* monoclinic Cu$_2$Ba$_3$Si$_2$S [P2$_1$/c, no. 14]: ML-r2SCAN+rVV10 cohesive energy 4.27 eV/atom
* trigonal Ta$_6$Ga$_2$O$_{11}$ [P$\bar{3}$m1, no. 164]: ML-r2SCAN cohesive energy 6.90 eV/atom
* cubic YPd$_3$ [Pm$\bar{3}$m, no. 221]: ML-r2SCAN+rVV10 cohesive energy 5.31 eV/atom
* monoclinic Sn$_2$Mn$_3$ScS$_8$ [C2/c, no. 15]: ML-r2SCAN cohesive energy 4.16 eV/atom
* rhombohedral Co$_2$Y$_3$Ge$_3$ [R$\bar{3}$m, no. 166]: ML-r2SCAN cohesive energy 4.87 eV/atom
* Ca5NbPt4 [Cmmm]: ML-r2SCAN cohesive energy 4.69 eV/atom
* NaMg [P4/mmm]: ML-r2SCAN cohesive energy 1.67 eV/atom
* orthorhombic Si$_5$C [Pmma, no. 51]: ML-r2SCAN cohesive energy 5.01 eV/atom
* SrCa4W5 [P4/mmm]: ML-r2SCAN cohesive energy 4.72 eV/atom
* monoclinic InCr$_2$Tl$_5$Br$_6$O$_{25}$ [P2$_1$/c, no. 14]: ML-r2SCAN cohesive energy 3.16 eV/atom
* HfAu2 [Immm]: ML-r2SCAN cohesive energy 4.96 eV/atom
* tetragonal VNb$_9$Ba$_3$SbO$_{17}$ [P$\bar{4}$2$_1$m, no. 113]: ML-r2SCAN cohesive energy 6.48 eV/atom
* rhombohedral DyBO$_3$ [R$\bar{3}$c, no. 167]: ML-r2SCAN+rVV10 cohesive energy 7.26 eV/atom
* orthorhombic Ba$_2$OSe [Pmmn, no. 59]: ML-r2SCAN+rVV10 cohesive energy 5.11 eV/atom
* monoclinic C$_9$H$_{13}$Ir$_5$O$_5$ [P2$_1$, no. 4]: ML-r2SCAN+rVV10 cohesive energy 5.11 eV/atom